Machine-learning estimates (not calculations).

NaNbO3/SrHfO3 on SrTiO3(001) by an ML model of a dielectric-dependent hybrid + spin-orbit coupling (remark: this method failed a lab check) → valence band discontinuity ΔE_v (positive if higher in NaNbO₃) 0.28 eV
La3Au on amorphous ZrO2 by ML-r2SCAN meta-GGA (remark: a learned potential made the glass; this method failed a lab check) → effective metal work function 3.57 eV